Approximate values from a learned model.

V3Sn(100)/TiO2(112) (I4_1/amd) Schottky contact
functional: ML-r2SCAN+rVV10 with HSE06 band edges
remark: this method failed a lab check
n-SBH: 0.2 eV